| Formula | Symmetry | Functional | Remark | Highest-frequency Γ mode without LO–TO splitting [cm⁻¹] |
|---|---|---|---|---|
| Ti<sub>2</sub>Mn<sub>2</sub>FeSb | P-3m1 | ML-r2SCAN+rVV10 | without LO-TO splitting | 286 |
| Li2ZnGeSe2S2 | Pmn21 | ML-r²SCAN | without LO-TO splitting | 407 |
| LaAuTeS | R-3m | ML-r2SCAN+rVV10 | without LO-TO splitting | 256 |
| ordered Ba<sub>0.25</sub>Sr<sub>0.75</sub>MoPtO<sub>6</sub> | P312 | ML-r²SCAN | without LO-TO splitting | 828 |